Neural-network predictions for known or invented materials:

bismuth oxysulfide (#15)
functional: ML-r2SCANh
static dielectric constant: 57.8